Task: estimate the ML-DFT-r2SCAN result for the neutral I vacancy (V$_{I}$) in C$_{12}$H$_{11}$IN$_2$O (P-1) (μ_I at the I-rich limit).
Answer: formation energy E$_f$ 1.80 eV

Task: estimate the ML-DFT-r2SCAN result for the (02-21) facet of MgPt$_3$ (R-3m).
Answer: surface formation energy 1.64 J m-2

Task: estimate the ML-r²SCAN+rVV10 result for Rb$_4$InI$_5$ (I4).
Answer: formation energy per atom -1.45 eV/atom

Q: What does ML-r²SCAN+rVV10 with HSE06 band edges give for monolayer WSSe (S side down) contacted by Ru(0001) (remark: this method failed a lab check)?
A: The barrier height Φ$_{Bn}$ is 0.66 eV.

Task: estimate the ML-r²SCAN+rVV10 result for glassy Si-La-B-O-N (cation ratio Si:La:B = 68:18:14, N/(N+O) = 0.31) (remark: a learned potential made the glass).
Answer: Young's modulus (Y) 93 GPa

Task: estimate the ML-DFT-r2SCAN result for CoZn on amorphous HfO2 with 4.5 O/nm² between them (remark: a learned potential made the glass).
Answer: work per unit area to separate the interface without relaxation 2.66 J m-2

Task: estimate the ML-r²SCAN+rVV10 result for CaBe$_5$ (P6/mmm).
Answer: B$_0$ 82 GPa

Q: What does ML-DFT-HSE06 give for glassy Sb–Te–Se (29 at.% Sb, 61 at.% Te and 10 at.% Se) (remark: a learned potential made the glass)?
A: The estimated band gap excluding tail states is 1.18 eV.

Q: What does ML-r²SCAN+rVV10 give for glassy Ge–As–Te–Se (33 at.% Ge, 9 at.% As, 31 at.% Te and 27 at.% Se) (remark: a learned potential made the glass)?
A: The Young's modulus (Y) is 21.7 GPa.

Q: What does ML-DFT-r2SCAN give for the Ni–As exchange defect in YNi$_2$As$_2$ (P4/nmm) (charge: 0)?
A: The formation energy of a pair of neighbouring anti-site defects is 2.34 eV.

Task: estimate the ML-HSE06 + spin-orbit coupling result for InAs$_{1-x}$P$_x$ (x = 0.1875)/GaSb on GaAs(001) (remark: this method failed a lab check).
Answer: valence band offset of InAs$_{0.8125}$P$_{0.1875}$ with respect to GaSb -0.86 eV

Task: estimate the ML-r²SCAN+rVV10 with HSE06 band edges result for the Te vacancy (V$_{Te}$) in CsTlTe (Pnma) (optimal growth conditions for forming the defect) (remark: further charges may be stable).
Answer: ΔH$_f$ (E$_F$ = E$_{VBM}$ + E$_g$/2) 1.14 eV